Calculated results with some random noise added

compound; symmetry; case; functional; remark; result
monoclinic HfO2; P21/c; Ca on Hf's site next to Lu on Hf's site; approximate HSE06; -; association energy for Ca_Hf(-2) + Lu_Hf(-1) → Ca_Hf–Lu_Hf(-3) -0.22 eV
tetragonal SrTiO3; -; vacancy on the Sr site next to a H atom at an interstitial site; approximate HSE06; "sensitive to the host's soft mode; the perfect host can distort, which the reference lacks; the host may rearrange around v_Sr–H_i(+1)"; +1/-1 level relative to the VBM 0.47 eV
monoclinic ZrO2; -; Y on Zr's site; approximate HSE06; the host may rearrange around Y_Zr(+1); transition level below conduction band (+1/0) 4.68 eV
wurtzite GaN; -; 1NN complex of the Ga_i defect with B occupying one Ga site; approximate HSE06; B_Ga–Ga_i(+3) has rearranged away from the named sites; transition level above valence band (+3/+1) 2.48 eV
zinc-blende GaP; -; O on the P sublattice in the first coordination shell of a vacancy on the Ga sublattice; approximate HSE06; -; 0/-1 ionization level above the VBM -0.05 eV
β-Ga2O3; C2/m; F in place of one O atom next to S substituting for O; approximate HSE06; -; charge-conserving binding energy for F_O(+1) + S_O(0) → F_O–S_O(+1) 0.49 eV
wurtzite AlN; -; C_N-Mg_Al complex; approximate HSE06; -; transition level above valence band (0/-1) 1.58 eV
crystalline InGaZnO4, with Ga and Zn ordered in rows; -; complex of Hf on the In sublattice and one Ga atom in place of a host Zn atom at nearest-neighbour separation; approximate HSE06; -; binding energy of the pair in charge state +2 -0.06 eV
rutile TiO2; -; Mg occupying one Ti site paired with F substituting for O at nearest-neighbour distance; approximate HSE06; "sensitive to the host's soft mode; the host may rearrange around F_O–Mg_Ti(+1)"; ε(+1/-1) − E_V 0.38 eV
HfZrO4; Pc; C_O-H_i pair, an ordered alloy; approximate HSE06; the host may rearrange around C_O(+4); reaction energy gain for C_O(+4) + H_i(+1) → C_O–H_i(+5) 0.02 eV
InGaAs2; P-4m2; Ti(i) [+2], ordered zinc-blende, unpaired electrons: 2; approximate r2SCAN; -; kinetic barrier to long-range diffusion (within the (0 0 1) plane) 0.78 eV
Si-I; -; interstitial H next to interstitial N; approximate HSE06; -; binding energy (positive if they attract) (H_i(+1) + N_i(-1) → H_i–N_i(0)) 2.76 eV
GaAs; -; N_int(-1), zinc-blende; approximate HSE06; -; migration barrier (in all three dimensions) 2.04 eV
HfSiO4; I41/amd; F_O-Ti_Hf complex; approximate HSE06; -; transition level above valence band (0/-1) 5.88 eV
4H-SiC; P63mc; S_C-N_i pair; approximate HSE06; -; energy of the +1/-1 transition below the conduction band bottom -0.04 eV
MgO; Fm-3m; nearest-neighbor pair of a missing oxygen atom and nitrogen at an oxygen site; approximate HSE06; -; binding energy of the neutral pair 2.38 eV
sinoite (Si2N2O); -; substitutional Al on the Si sublattice paired with a vacancy on the N site; approximate HSE06; "Al_Si–v_N can rearrange into a lower defect; v_N can rearrange into a lower defect"; binding energy (positive if they attract) (Al_Si(-1) + v_N(-1) → Al_Si–v_N(-2)) -1.06 eV
bixbyite Y2O3; -; complex of nitrogen at an oxygen site and a H_i interstitial; approximate HSE06; -; energy released by the reaction N_O(-1) + H_i(-1) → N_O–H_i(-2) -0.29 eV
zinc-blende BN; -; C_N-C_N complex; approximate HSE06; -; binding energy (positive if they attract) (between neutral defects) 1.55 eV
wurtzite ZnO; P63mc; indium atom occupying a zinc site next to lithium in place of one zinc atom; approximate HSE06; "a level of Li_Zn(0) may be missing; Li_Zn probably holds its hole too weakly here"; binding energy of the neutral pair 3.12 eV
diamond; -; complex of an aluminum atom occupying a carbon site and beryllium replacing a carbon atom; approximate HSE06; -; binding energy for E_F pinned at the valence band's top 5.17 eV
alpha-Al2O3; R-3c; nearest-neighbour configuration of a single Al vacancy and substitutional Ca on the Al site; approximate HSE06; Ca_Al–v_Al can rearrange into a lower defect; -2/-3 ionization level above the VBM 2.18 eV
ZnTe; F-43m; Se migration by the vacancy mechanism, zinc-blende, on Te's site, paired with a vacancy of Te, charge +2; approximate HSE06; -; migration barrier (in all three dimensions) 1.82 eV
SiO2; -; N_O + V_O complex carrying total charge -1, α-quartz; approximate r2SCAN; At the highest saddle the closed shell isn't the lowest electronic state; migration energy (along [0 0 1]) 5.28 eV